A machine-learned model estimated all of the following values to approximate the stated functional; they are not calculations or measurements. Some random noise has been added.

The neutral binding energy (referenced to the two isolated neutral defects, positive if pairing is favoured) that surrogate HSE06 assigns to a single Ti interstitial immediately neighbouring the Au_i defect in diamond is 2.9 eV.
The table lists the surrogate HSE06 binding energy (energy released when two neutral defects form a neutral pair) for interstitial Cl immediately neighbouring Y at a site normally held by Si in 3C-SiC as 1.3 eV.
Our surrogate HSE06 estimate of the pair binding energy (neutral charge states, negative if unbound) for an interstitial Zr atom next to Mn at an interstitial site in AlAs is 1.6 eV.
Next is In substituting for B next to the F-on-N substitution in cubic BN (remark: all defects neutral), where surrogate HSE06 puts the defect-defect binding energy at 1.7 eV.
When a single Na interstitial directly beside interstitial H in 3C-SiC is treated with surrogate HSE06, the defect-pair binding energy (all species neutral, positive for attraction) is 2.1 eV.
The predicted pair dissociation energy (energy needed to split the neutral pair into isolated neutral defects) for a single Mn interstitial directly beside substitutional Ni on the Al site in α-Al2O3, using surrogate HSE06, is 2.3 eV.
For Se substituting for O adjacent to a vacancy on the Ga sublattice in Ga2O3, the binding energy (energy released when two neutral defects form a neutral pair) expected from surrogate HSE06 is 4.2 eV.
The surrogate HSE06 value of the binding energy (separated minus paired, all defects neutral) for Re at a site normally held by Cu directly beside one Zn atom in place of a host Cu atom in cuprite Cu2O is 1.3 eV.
With surrogate HSE06, the neutral-pair binding energy (positive when the pair is more stable than its separate neutral parts) for CdTe with one P atom in place of a host Te atom sitting right next to an extra Zn atom between lattice sites is 1.86 eV.
Going by surrogate HSE06, the defect-pair binding energy for a vacant Te site next to a single Zn vacancy in zinc-blende ZnTe (remark: all defects neutral) should be 3.2 eV.
The surrogate HSE06 value of the defect binding energy (pair and separate parts all uncharged, positive means bound) for an interstitial Hf atom paired with Fe at a site normally held by Si at nearest-neighbour distance in Si2N2O (Cmc21) is 7.0 eV.
